{"formula": "GaYN2", "sg": "Pna21", "xc": "ML-r2SCAN", "electronic part of the relative permittivity (ε_el)": 5.84}
{"formula": "amorphous Cu70Ta30 oxide", "xc": "ML-r2SCAN with HSE06's shift", "remark": "a learned potential made the glass; this method failed a lab check", "predicted Tauc bandgap E_g [eV]": 3.88}
{"formula": "CuCoPdO4", "sg": "Imma", "xc": "ML-r2SCAN", "remark": "without LO-TO splitting", "highest optical phonon frequency at Γ [cm⁻¹]": 624}
{"formula": "Sc2Mn3Rh", "sg": "P63/mmc, hexagonal", "xc": "ML-r2SCAN", "compression modulus [GPa]": 89}
{"formula": "Cu3NbO4", "sg": "P1, triclinic", "xc": "ML-G0W0 with spin-orbit coupling", "predicted VBM–CBM gap [eV]": 1.39}
{"formula": "PbGa2O4", "sg": "Pnma, orthorhombic", "xc": "ML-B3LYP", "remark": "without LO-TO splitting", "highest optical phonon frequency at Γ [cm⁻¹]": 713}
{"formula": "La3CoAlSe7", "sg": "P63, hexagonal", "case": "neutral vacancy on the Se sublattice (V_Se), Se-rich", "xc": "ML-r2SCAN", "E_f [eV]": 2.56}
{"formula": "a-SiO2/(Cs,La)O_x/a-HfO2 (Cs:La = 75:25 in the interlayer)", "xc": "ML-r2SCAN", "remark": "a learned potential made the glass; this method failed a lab check; the HfO2 is largely crystalline", "V_t shift [V]": -1.866}
{"formula": "I-42d ZnSnP2(100) on C2/c BiVO4(010), fit 2", "xc": "ML-r2SCAN+rVV10", "remark": "this method failed a lab check", "W_sep [J/m²]": 0.64}
{"formula": "YbNp(PO4)2", "sg": "Pnna", "xc": "ML-r2SCAN", "elastic shear modulus [GPa]": 48.9}
{"formula": "Na3Cr3TiS8", "sg": "Cm, monoclinic", "xc": "ML-HSE06", "predicted VBM–CBM gap [eV]": 1.78}
{"formula": "monolayer h-BN on Ag(111)", "xc": "ML-r2SCAN+rVV10 with HSE06 band edges", "remark": "this method failed a lab check", "n-type barrier height [eV]": 2.67}